Estimated by a model fitted to DFT

Ta5Ge3(110)/BeF2(10-10) was studied in estimated r2SCAN+rVV10 (remark: this method failed a lab check: work of separation), where its work of separation equals 1.06 J/m².
monoclinic MoO2(100)/InGaO3(0001) was studied in estimated r2SCAN+rVV10 (remark: this method failed a lab check: work of separation), where its work of separation equals 1.81 J/m².
Within estimated r2SCAN+rVV10, Al(001)/RuO2(101) (remark: this method has passed no lab check, and failed one on pairs that react) is found to have a work of separation of 4.17 J/m².
F-43m AlAs(100) on Fm-3m MgO(100) was studied in estimated r2SCAN+rVV10, where its work of separation equals 0.94 J/m².
Within estimated r2SCAN+rVV10, I4/mcm Mo5Si3(100) on R-3m NaHF2(01-12) (remark: this method failed a lab check: work of separation) is found to have a work of separation of 0.81 J/m².
Within estimated r2SCAN+rVV10, Ti(0001)/hexagonal La(0001) is found to have a work of separation of 2.81 J/m².
Within estimated r2SCAN+rVV10, K(110) on LiF(001) (rock salt structure) (remark: this method failed a lab check: a work of adhesion's change between two substrates) is found to have a work of separation of 0.23 J/m².
Within estimated r2SCAN+rVV10, F-43m ZnTe(100) on C2/m Ga4GeO8(001) is found to have a work of separation of 0.75 J/m².
Within estimated r2SCAN+rVV10, orthorhombic perovskite BaTiO3(010)/SrF2(110) is found to have a work of separation of 0.91 J/m².
Within estimated r2SCAN+rVV10, Pm-3m HfRu(110) on I4/mmm BaO2(001) (remark: this method failed a lab check: work of separation) is found to have a work of separation of 4.74 J/m².
MgB2(10-11)/YF3(010) was studied in estimated r2SCAN+rVV10 (remark: this method failed a lab check: work of separation), where its work of separation equals 0.77 J/m².
ScSi(010)/rhombohedral Al2O3(0001) was studied in estimated r2SCAN+rVV10 (remark: this method failed a lab check: work of separation), where its work of separation equals 1.9 J/m².